Approximate values from a learned model for known or invented materials (not first-principles results)

1. Mo3Ga4 (I4/mmm): ML-r2SCAN meta-GGA interband imaginary permittivity ε″ at 2 eV 19.2